At the ML-r2SCAN level, triclinic Ag₂P₈Pd (#2) shows a hole density of states mass of 0.91 m_e.